Surrogate-model predictions for real and hypothetical materials (not simulated directly)

the ML GaS/Pt<sub>3</sub>Sn(111) interface was studied in ML-r2SCAN+rVV10 with HSE06 band edges (remark: this method failed a lab check), where its n-type barrier height equals 1.18 eV.

Within ML-r2SCAN+rVV10 with HSE06 band edges, the ML MoSSe (Se side down)/Cd(10-10) interface (remark: this method failed a lab check) is found to have an n-type barrier height of 0.68 eV.

the ML PbI<sub>2</sub>/Ag(110) interface was studied in ML-r2SCAN+rVV10 with HSE06 band edges (remark: this method failed a lab check), where its n-type barrier height equals -0.26 eV.

monolayer ZrNCl on Tl(0001) was studied in ML-r2SCAN+rVV10 with HSE06 band edges (remark: this method failed a lab check), where its n-type barrier height equals 0.10 eV.

Within ML-r2SCAN+rVV10 with HSE06 band edges, monolayer ZrSe2 on TaBi2 (remark: this method failed a lab check) is found to have an n-type barrier height of 0.24 eV.

Within ML-r2SCAN+rVV10 with HSE06 band edges, the ML MoSi<sub>2</sub>N<sub>4</sub>/TiN(110) interface (remark: this method failed a lab check) is found to have an n-type barrier height of -0.09 eV.

Within ML-r2SCAN+rVV10 with HSE06 band edges, the ML WSe<sub>2</sub>/Zr(0001) interface (remark: this method failed a lab check) is found to have an n-type barrier height of 0.68 eV.

Within ML-r2SCAN+rVV10 with HSE06 band edges, the ML PtS<sub>2</sub>/Y(0001) interface (remark: this method failed a lab check) is found to have an n-type barrier height of 1.57 eV.